tetragonal La$_{2}$TiIr$_{3}$Ge$_{4}$ (P-4m2) by ML-r²SCAN => interband ε2 (0.5 eV) 58
hexagonal Ir$_{2}$ZnTe (P6$_{3}$/mmc) by ML-r²SCAN => interband ε2 (0.5 eV) 35
MgZrTiRh3 (C2) by ML-r²SCAN => interband ε2 (0.5 eV) 66
cubic Ba$_{2}$Sr$_{2}$Re$_{2}$Si$_{3}$Ge$_{3}$ (Fm-3m) by ML-r²SCAN => interband ε2 (0.5 eV) 22
Y3Co4Cu2Ir2Pt4 (P4/nmm) by ML-r²SCAN => interband ε2 (0.5 eV) 65
hexagonal VCo$_{6}$Sn$_{6}$ (P6/mmm) by ML-r²SCAN => interband ε2 (0.5 eV) 48
GdHg3 (P63/mmc) by ML-r²SCAN => interband ε2 (0.5 eV) 104
hexagonal La$_{4}$SbAsP$_{2}$ (P-6m2) by ML-r²SCAN => interband ε2 (0.5 eV) 10
SmPtC2 (P222) by ML-r²SCAN => interband ε2 (0.5 eV) 12
tetragonal ZnAgP (P4/nmm) by ML-r²SCAN => interband ε2 (0.5 eV) 1.0
hexagonal Zr$_{5}$ScTi$_{2}$Co$_{3}$Ni$_{6}$ (P-6) by ML-r²SCAN => interband ε2 (0.5 eV) 71
tetragonal Ba$_{2}$RhIr$_{3}$Sn$_{4}$ (P-4m2) by ML-r²SCAN => interband ε2 (0.5 eV) 64